Machine-learning estimates, not calculations

{"formula": "orthorhombic Si2N2O", "case": "K_Si-V_N pair", "xc": "estimated HSE06", "remark": "shallow levels aren't counted", "transition level below conduction band (-3/-4) [eV]": 0.51}
{"formula": "ferroelectric orthorhombic HfO2", "case": "nearest-neighbor pair of substitutional magnesium on the hafnium sublattice and beryllium in place of one hafnium atom", "xc": "ML-predicted HSE06", "remark": "shallow levels aren't counted", "distance of the -1/-2 level below the conduction band [eV]": 4.48}
{"formula": "alpha-Al2O3", "sg": "R-3c", "case": "strontium on the aluminum site paired with an extra, interstitial chlorine atom", "xc": "surrogate HSE06", "remark": "shallow levels aren't counted", "ε(0/-1) measured down from the conduction band edge [eV]": 4.4}
{"formula": "cubic diamond (C)", "case": "Cr_C-Na_i pair", "xc": "surrogate HSE06", "remark": "shallow levels aren't counted", "+1/0 thermodynamic level below the CBM [eV]": 1.83}